Surrogate-model predictions

## cubic Y2O3 [Ia-3], substitutional Hf on the Y sublattice paired with Sn in place of one Y atom
estimated HSE06 results
remark: shallow levels aren't counted
transition level above valence band (+2/0): 3.7 eV

## CaF2 [Fm-3m], Al_Ca-As_F pair
estimated HSE06 results
binding energy (attraction positive) for Al_Ca(+1) + As_F(+2) → Al_Ca–As_F(+3): 0.91 eV

## rutile GeO2 [P42/mnm], nearest-neighbor pair of yttrium at a germanium site and substitutional sodium on the germanium sublattice
ML-predicted HSE06 results
energy lowering upon pairing, Na_Ge(-3) + Y_Ge(-1) → Na_Ge–Y_Ge(-4): -0.97 eV

## diamond, gallium in place of one carbon atom paired with a nickel atom at an interstitial site
ML-estimated HSE06 results
remark: shallow levels aren't counted
transition level below conduction band (0/-1): 1.72 eV

## β-Si3N4, first-neighbour pair formed by one S atom in place of a host N atom and the Si_N substitutional defect
surrogate HSE06 results
defect-pair binding energy for S_N(-1) + Si_N(-1) → S_N–Si_N(-2): 0.3 eV

## 3C-carborundum [F4̄3m, No. 216], vanadium interstitial next to Mo at the C position
ML-HSE06 results
complex binding energy (Mo_C⁰ + vanadiumᵢ⁺ ⇌ (Mo_C–vanadiumᵢ)⁺, > 0 is attractive): 1.23 eV

## low quartz (SiO2), nearest-neighbour configuration of the Sc-on-Si substitution and a single Li atom replacing Si
ML-estimated HSE06 results
binding energy (positive if they attract) (Li_Si(-1) + Sc_Si(-1) → Li_Si–Sc_Si(-2)): 0.68 eV

## α-Al2O3, interstitial Co atom with the Sn-on-Al substitution as its nearest neighbour
ML-predicted HSE06 results
binding energy (positive if they attract) (between neutral defects): 2.21 eV

## ZnS [F-43m], interstitial germanium diffusion, zinc-blende, charge 0
ML-predicted r2SCAN results
rate-limiting migration barrier: 0.71 eV

## beta-Ga2O3 [C2/m], nearest-neighbour pair of the C_i defect and Se substituting for O
estimated HSE06 results
E_B (neutral): 0.13 eV

## baddeleyite-type HfO2, B on Hf's site next to Ti on Hf's site
ML-estimated HSE06 results
remark: shallow levels aren't counted
transition level above valence band (-3/-4): 5.67 eV

## germanium, P_Ge-Cu_i complex
ML-estimated HSE06 results
binding energy (positive if they attract) (between neutral defects): 0.12 eV

## HfZrO4 [Pc], arsenic replacing an oxygen atom next to germanium in place of one hafnium atom, an ordered alloy
ML-HSE06 results
reaction energy gain for As_O(+5) + Ge_Hf(0) → As_O–Ge_Hf(+5): 2 eV

## zinc-blende ZnSe, mobile interstitial W carrying total charge +3
ML-predicted r2SCAN results
migration enthalpy: 1.34 eV

## silicon, palladium in place of one silicon atom next to tellurium replacing a silicon atom
surrogate HSE06 results
energy released by the reaction Pd_Si(-1) + Te_Si(+1) → Pd_Si–Te_Si(0): 1.5 eV

## wurtzite GaN [P63mc], extra Cl atom between lattice sites and Ba occupying one Ga site side by side
ML-predicted HSE06 results
neutral complex dissociation energy: 2.5 eV

## cubic Sc2O3 [Ia-3], one Ga atom in place of a host Sc atom next to Mo on the Sc sublattice
ML-predicted HSE06 results
remark: shallow levels aren't counted
ε(+1/0) measured down from the conduction band edge: 1.4 eV

## c-In2O3, Ta_In substitutional defect next to Re occupying one In site
ML-predicted HSE06 results
binding energy (Fermi level at the conduction band's bottom): -0.11 eV

## orthorhombic Si2N2O, interstitial Ni atom adjacent to the O monovacancy
ML-predicted HSE06 results
neutral binding energy: 1.08 eV

## zinc-blende GaAs, B on Ga's site next to Zr on Ga's site
estimated HSE06 results
energy released by the reaction B_Ga(0) + Zr_Ga(+1) → B_Ga–Zr_Ga(+1): 0.03 eV

## fluorite CeO2, C on O's site next to interstitial K
ML-estimated HSE06 results
E_B (neutral): 1.4 eV

## ZrO2 [P21/c], Sb_Zr + V_Zr complex [-3], monoclinic
estimated r2SCAN results
activation energy for migration: 2.82 eV

## SiGe, Y in interstitial configuration in charge state +3, ordered zinc-blende
ML-predicted r2SCAN results
activation energy for migration: 1.69 eV

## anatase TiO2 [I41/amd], Al on Ti's site next to Zr on Ti's site
ML-predicted HSE06 results
binding energy at E_F = the host's own trapped hole's level: 0.12 eV

## zinc-blende InP [F-43m], Cr_i interstitial beside a vacant In site
ML-HSE06 results
binding energy (positive if they attract) (v_In(-1) + Cr_i(+1) → v_In–Cr_i(0)): 2.33 eV

## hafnon, HfSiO4, Ga_Hf substitution paired with Sc in place of one Si atom
ML-predicted HSE06 results
remark: shallow levels aren't counted
-1/-2 level relative to the VBM: 1.6 eV

## cubic BN, complex of Ge on the B site and Na on the B site
ML-estimated HSE06 results
remark: shallow levels aren't counted
transition level above valence band (0/-1): 1.6 eV

## molybdenite (MoS2) [P63/mmc], Ag on Mo's site next to interstitial Li
estimated HSE06 results
remark: shallow levels aren't counted
+1/0 charge-state transition energy above the VBM: 0.01 eV

## tetragonal SrTiO3 [I4/mcm], Si_Ti substitution beside carbon in place of one titanium atom
surrogate HSE06 results
remark: shallow levels aren't counted
(+1/0) level measured from the valence band maximum: 0.55 eV

## wurtzite AlN [P63mc], nearest-neighbor pair of a P_N substitution and C on the N site
ML-estimated HSE06 results
remark: shallow levels aren't counted
energy of the +4/+3 transition below the conduction band bottom: 5.47 eV

## B4 ZnO, Ca on Zn's site next to Ca on Zn's site
ML-HSE06 results
binding energy (positive if they attract) (Ca_Zn(0) + Ca_Zn(0) → Ca_Zn–Ca_Zn(0)): -0.08 eV

## litharge-type SnO, one Cl atom in place of a host O atom adjacent to one Ta atom in place of a host Sn atom
ML-HSE06 results
binding energy evaluated at the valence band's top: -0.3 eV